Estimated by a model fitted to DFT

413 MAX phase AlTi4N3(0001)/orthorhombic Zr3AlN(010) by ML-estimated r²SCAN+rVV10 -> work of separation per unit area 3.83 J/m2
cubic Ir(100)/antifluorite K2S(110) by ML-estimated r²SCAN+rVV10 (remark: this method failed a lab check: work of separation) -> work of separation per unit area 1.35 J/m2
cubic YSb(100)/fluorite-type PtIn2(110) by ML-estimated r²SCAN+rVV10 -> work of separation per unit area 1.17 J/m2
ilmenite-type CaSnO3(10-14)/cubic ZrOS(110) by ML-estimated r²SCAN+rVV10 -> work of separation per unit area 1.97 J/m2
cubic YSe(100)/δ-UO3(110) by ML-estimated r²SCAN+rVV10 (remark: this method failed a lab check: work of separation) -> work of separation per unit area 2.2 J/m2
fcc Au(111)/tetragonal Ta5Si3(101) by ML-estimated r²SCAN+rVV10 -> work of separation per unit area 3.36 J/m2
orthorhombic YSi(001)/zircon-type NbBO4(100) by ML-estimated r²SCAN+rVV10 (remark: this method failed a lab check: work of separation) -> work of separation per unit area 2.19 J/m2
trigonal Ag2F(10-10)/bcc V(100) by ML-estimated r²SCAN+rVV10 -> work of separation per unit area 3.66 J/m2
Pm-3m BaNbO3(110) on P21/m HfTe3(001) by ML-estimated r²SCAN+rVV10 -> work of separation per unit area 1.1 J/m2
bcc W(110)/fcc Al(100) by ML-estimated r²SCAN+rVV10 -> work of separation per unit area 4.36 J/m2
cubic YB6(110)/cubic NaCl(110) by ML-estimated r²SCAN+rVV10 (remark: this method failed a lab check: work of separation) -> work of separation per unit area 0.99 J/m2
I4/mcm Ta2B(101) on I4/mcm Hf2Si(001) by ML-estimated r²SCAN+rVV10 -> work of separation per unit area 4.26 J/m2
Fd-3m LaNi2(110) on Pm-3m K3AuO(100) by ML-estimated r²SCAN+rVV10 (remark: this method failed a lab check: work of separation) -> work of separation per unit area 1.47 J/m2
tetragonal Ti5Te4(100)/cubic CdTe(110) by ML-estimated r²SCAN+rVV10 (remark: this method failed a lab check: work of separation) -> work of separation per unit area 0.22 J/m2
orthorhombic CrB(021)/hexagonal YCu5(0001) by ML-estimated r²SCAN+rVV10 -> work of separation per unit area 5.05 J/m2
cubic Ba3SnO(110)/cubic LuRh2(110) by ML-estimated r²SCAN+rVV10 -> work of separation per unit area 1.81 J/m2
cubic YMg(111)/hexagonal Cd(0001) by ML-estimated r²SCAN+rVV10 -> work of separation per unit area 1.89 J/m2
hexagonal Mg(10-10)/zircon-type CaCrO4(110) by ML-estimated r²SCAN+rVV10 (remark: this method failed a lab check: work of separation) -> work of separation per unit area 1.9 J/m2
Fddd TiGe2(010) on Im-3m Cs(111) by ML-estimated r²SCAN+rVV10 -> work of separation per unit area 0.97 J/m2
hexagonal NbN(10-10)/brownmillerite Ba2In2O5(100) by ML-estimated r²SCAN+rVV10 (remark: this method failed a lab check: work of separation) -> work of separation per unit area 1.82 J/m2
FeB-type ZrGe(110)/orthorhombic CoGe2(201) by ML-estimated r²SCAN+rVV10 -> work of separation per unit area 2.33 J/m2
Mo(110)/TiSi(210) by ML-estimated r²SCAN+rVV10 (remark: this method has passed no lab check, and failed one on pairs that react) -> interface separation energy 4.12 J/m2
hcp Er(0001)/fergusonite GdNbO4(010) by ML-estimated r²SCAN+rVV10 (remark: this method failed a lab check: work of separation) -> work of separation per unit area 1.91 J/m2
Pt3Sn(111) on Sn-ended SrSnO3(010) (orthorhombic perovskite structure) by ML-estimated r²SCAN+rVV10 (remark: this method failed a lab check: a work of adhesion's change between two substrates) -> interface separation energy 1.71 J/m2